Estimates, from a fitted model

Columns: ML-estimated band gap energy [electron volts]; ML-estimated bulk modulus K [GPa]
In1.6Sc0.4O3: 3.5 180
KBTiO4: 3.7 76
VCl2.85I0.15: 1.9 17
Bi0.09Sb1.91Se2.73S0.27: 1.1 31
MnSb2H2O7 (C2/c, No. 15): 2.7 100
Ba2YbSbS5: 1.9 47
ZnPbO3: 2.1 150
Ba2BeTeO6: 3.9 130
Lu2ZnSe4 (Fd-3m, No. 227): 1.8 66
Mg3Ir2F14: 2.4 27
Cd3S2Cl2: 2.9 42
Ce1.7B0.3TeO2: 2.0 76
Ca3In2N4: 1.8 100
KTbP4O12: 7.5 50
RbCaBr3: 6.5 18
Gd3WBr3O6: 3.4 90